- CsBeVS$_3$ (space group Pna2$_1$, #33): ML-r²SCAN Curie Weiss temperature 205 K